Properties predicted by machine learning for possibly hypothetical materials (not calculations).

ML-r2SCAN meta-GGA predicts that CdGa15As15Po [Cm] has a static relative permittivity of 14.7.
ML-r2SCAN meta-GGA predicts that Ba3Tl5 [Cmcm, #63] has a Drude plasma energy ħΩ_p of 2.20 eV.
ML-HSE06 + spin-orbit coupling predicts that the Ga0.9375In0.0625As–Ga0.3125Al0.6875As heterointerface, (001) orientation, at the in-plane lattice constant of In0.3125Al0.6875P (remark: this method failed a lab check) has an Ec(Al0.6875Ga0.3125As) - Ec(In0.0625Ga0.9375As) of 0.21 eV.
an ML model of a learned potential predicts that amorphous Ge–As–Te–Se (4 at.% Ge, 19 at.% As, 8 at.% Te and 69 at.% Se) has a mass density (ρ) of 4.31 g/cm³.
ML-r2SCAN with HSE06 band edges predicts that tungsten at the tantalum position (W_{Ta}) in Mg2TaN3 [C2/m, #12] (Δμ at the growth limit of lowest defect ΔHf) (remark: further charges may be stable) has a formation energy ΔEf with the Fermi level at the center of the bandgap of 0.40 eV.
ML-DD-RSH-CAM gives bromine at the oxygen position (Br_{O}) in calcium magnesium metasilicate [C2/c, #15] (remark: further charges may be stable) a transition level ε(0/−) measured from the VBM of 7.48 eV.
ML-r2SCAN meta-GGA gives the (Co_Si + Si_Co) defect complex in CoSi4 [P-3m1, #164] (charge: 0) a formation energy of a close antisite pair of 2.56 eV.
ML-r2SCAN meta-GGA predicts that the AlSiB3(010) surface [Pnma, #62] (from the bulk band edges) has a valence band maximum below the vacuum level of 4.64 eV.